Output of a DFT surrogate for known or invented materials (not first-principles results).

[ML-r2SCAN+rVV10] MgZn₂Te₃ (magnesium zinc telluride) (Cc, monoclinic), (133̄) facet: surface energy = 0.5 J/m²
[ML-r2SCAN+rVV10] Cd(0001) in contact with TiSi₂(010) (C49 type) (remark: this method failed a lab check): work of separation = 1.4 J/m²
[ML-r²SCAN] Sc₃SiN (Pm3̄m, cubic): mean linear thermal expansion at 300 K = 9 ppm/K
[ML-r2SCAN+rVV10] amorphous Ga46Te54 (remark: a learned potential made the glass): formation energy = -0.3 eV/atom
[ML-r²SCAN] Zn2AlCr3S8 (R-3m), Zn and Cr on each other's sites, charge: 0: energy to exchange two nearby atoms = 1.5 eV
[ML-r2SCAN+rVV10] Ba₂ScInSe₅ (barium scandium indium selenide) (Cmc2₁, orthorhombic), (100) facet, from the bulk band edges: ionization energy = 5.0 eV
[ML-r²SCAN] PdAlCrO₆ (palladium aluminum chromium oxide) (P4₂nm, tetragonal): electron effective mass = 2.0 electron masses
[ML-r2SCAN+rVV10] NiAl(110) in contact with Ga₂O₃(010) (β-gallia type) (remark: this method failed a lab check): work of separation = 2.1 J/m²
[ML-r2SCAN+rVV10] CdTe(110) [F4̄3m] covered by Ba₂SnO₄(001) [I4/mmm] (remark: this method failed a lab check): work of separation = 0.4 J/m²
[ML-r²SCAN] V₃Zn₃P₂O₄ (11̄0) (P1, triclinic): work function = 4.3 eV
[ML-r²SCAN] BaHf₆P₉ (barium hafnium phosphide) (R3̄, rhombohedral), (0001) facet: work function = 2.3 eV
[ML-r²SCAN] La3AlSn (C2/m), neutral La vacancy, La-rich: formation energy = 1.8 eV